Neural-network predictions for known or invented materials.

## Ag9AsB16O31 (P-4b2, tetragonal)
an ML model of an optimally tuned hybrid with spin-orbit coupling results
estimated band gap: 4.41 eV

## Co-Th compound CoTh7 (P-6m2, hexagonal), (0001) slab
an ML model of the study of adsorption in HSE06 (starting from r²SCAN's structures) results
adsorption energy of H by HSE06: -0.94 eV

## calcium zinc tin nitride (CaZnSnN2) (P21/m, monoclinic), neutral nitrogen vacancy, N-rich conditions
ML-DFT (r2SCAN) results
formation energy: 1.62 eV

## InGaAs (In content 56.25%)/InAlAs (In content 87.5%) heterojunction, strained to InP (110)
ML-HSE06+SOC results
remark: this method failed a lab check
electron barrier from the first layer into the second: 0.09 eV

## Ag(001) bonded to spinel-structured ZnGa2O4(001)
ML-r²SCAN+rVV10 with HSE06 band edges results
electron barrier: 1.02 eV

## ScNiGa2/β-Ga2O3(-201)
ML-r²SCAN with HSE06 band edges results
remark: this method failed a lab check
electron barrier: -0.25 eV

## Al3Sc(111) bonded to orthorhombic perovskite-structured LaScO3(001)
ML-r²SCAN+rVV10 with HSE06 band edges results
electron barrier: 1.80 eV

## Y-Cu-Bi compound YCuBi2 (P4/nmm, tetragonal), (102) slab
ML-r²SCAN+rVV10 results
work function: 4.07 eV

## calcium strontium oxide (Ca2SrO3) (Cmc21, orthorhombic), strontium interstitial, at the allowed chemical potentials that minimize its formation energy
ML-r²SCAN with HSE06 band edges results
remark: further charges may be stable
formation energy with Fermi level in mid gap: 0.95 eV

## AlInSeTe (P3121, trigonal)
an ML model of an optimally tuned hybrid with spin-orbit coupling results
estimated band gap: 1.54 eV

## rubidium ytterbium selenide (RbYbSe2) (R-3m, rhombohedral), (0001) slab
ML-r²SCAN+rVV10 results
work function: 1.61 eV

## β-Al1.25In0.25Ga0.5O3/β-(Al0.25Ga0.75)2O3 heterojunction, strained to β-Al1.25In0.5Ga0.25O3 (−201)
an ML model of a dielectric-dependent hybrid+SOC results
remark: this method failed a lab check
hole barrier from the first layer into the second: -0.13 eV